Values estimated by a neural network.

When AgGaSiTe4 (I-4) (temperature: 300) is calculated with ML-r2SCAN+rVV10, the isotope-pure κ_ph at T = 300 K, averaged over directions (BTE, r2SCAN) is 2.57 W/m·K.